Surrogate-model predictions:

[ML-r²SCAN+rVV10 with HSE06 band edges] antimony(0001)/lithium niobate-type lithium tantalate (10−10): electron barrier height = 1.78 eV
[ML-r²SCAN+rVV10 with HSE06 band edges] silver(111)/K2NiF4-type strontium orthotitanate (001): electron barrier height = 1.42 eV
[ML-r²SCAN+rVV10 with HSE06 band edges] tungsten(110)/orthorhombic perovskite-type yttrium orthoaluminate (100): electron barrier height = 2.98 eV
[ML-r²SCAN+rVV10 with HSE06 band edges] nickel(111)/silicon carbide (110) (zinc blende type): electron barrier height = 0.69 eV
[ML-r²SCAN+rVV10 with HSE06 band edges] Cu(001) on ZrO2(−111) (baddeleyite structure): electron barrier height = 1.43 eV
[ML-r²SCAN+rVV10 with HSE06 band edges] iron(110)/rhombohedral oxyfluoride-type yttrium oxyfluoride (0001): electron barrier height = 2.73 eV
[ML-r²SCAN+rVV10 with HSE06 band edges] AgMg(110)/rutile-type tin dioxide (100): electron barrier height = -0.58 eV
[ML-r²SCAN+rVV10 with HSE06 band edges] rhodium(111)/fluorite-type cadmium fluoride (110): electron barrier height = 1.06 eV
[ML-r²SCAN+rVV10 with HSE06 band edges] Ru(0001) on LaScO3(001) (orthorhombic perovskite structure): electron barrier height = 2.38 eV
[ML-r²SCAN+rVV10 with HSE06 band edges] Ag(111) on YF3(001) (β-YF3 structure): electron barrier height = 4.49 eV
[ML-r²SCAN+rVV10 with HSE06 band edges] CuZn(110)/B-type pentoxide-type tantalum pentoxide (110): electron barrier height = 1.68 eV
[ML-r²SCAN+rVV10 with HSE06 band edges] palladium(111)/germanium dioxide (100) (rutile type): electron barrier height = 0.00 eV